NbBr₂F₂ (Immm, No. 71)
functional: ML-r²SCAN+rVV10
predicted band gap: 1.72 eV

junction between In₀.₅Ga₀.₅As₀.₉₃₇₅Sb₀.₀₆₂₅ and MgSe₀.₁₂₅S₀.₈₇₅ (substrate: Si₀.₂₅Ge₀.₇₅(001))
functional: ML-HSE06 with spin–orbit coupling
remark: this method failed a lab check
hole barrier from the first layer into the second: 2.54 eV

SbI₃ bilayer
functional: ML-r²SCAN+rVV10
remark: this method failed a lab check
work of separation: 0.192 J/m²

amorphous Ta53S45Ti2 oxynitride with 10% N
functional: ML-r2SCAN
remark: a learned potential made the glass
predicted gap with tail states: 2.82 eV